Tb$_{4}$SrS$_{7}$ (#8) was studied in ML-r2SCAN+rVV10 and r2SCAN, where its frequency of the highest polar LO mode equals 352 1/cm.

PbCuTeO4 (P-1) was studied in ML-DFT-r2SCAN, where its frequency of the highest polar LO mode equals 721 1/cm.

Within ML-DFT-r2SCAN, InAl$_{6}$Mg$_{5}$LiSe$_{16}$ (#2) is found to have a frequency of the highest polar LO mode of 431 1/cm.

Within ML-r2SCAN and r2SCAN+rVV10, ZrSiTe$_{4}$ (#36) is found to have a frequency of the highest polar LO mode of 342 1/cm.

InYSe$_{3}$ (#160) was studied in ML-r2SCAN and r2SCAN+rVV10, where its frequency of the highest polar LO mode equals 261 1/cm.

Ag$_{2}$CF$_{6}$ (#14) was studied in ML-DFT-r2SCAN, where its frequency of the highest polar LO mode equals 1131 1/cm.

TaCrMnO$_{6}$ (#102) was studied in ML-r2SCAN+U and HSE06, where its frequency of the highest polar LO mode equals 835 1/cm.

BeZnSi2P4 (I-4) was studied in ML-DFT-r2SCAN, where its frequency of the highest polar LO mode equals 574 1/cm.

In$_{2}$Sr$_{3}$P$_{4}$ (#58) was studied in ML-r2SCAN+rVV10 and r2SCAN, where its frequency of the highest polar LO mode equals 328 1/cm.

Within ML-DFT-r2SCAN, GdAg2InO4 (P-3m1) is found to have a frequency of the highest polar LO mode of 631 1/cm.

HfAgLaS$_{4}$ (#74) was studied in ML-DFT-r2SCAN, where its frequency of the highest polar LO mode equals 338 1/cm.

O-form phosphoric anhydride was studied in ML-DFT-r2SCAN, where its frequency of the highest polar LO mode equals 1424 1/cm.